# Learned estimates of DFT results for known or invented materials

| Compound | Symmetry | System | Method | Oxygen adsorption energy calculated with the RPBE functional [eV] |
|---|---|---|---|---|
| Pd6HgAl | Fm-3m | (100) surface plane | ML-RPBE | 0.96 |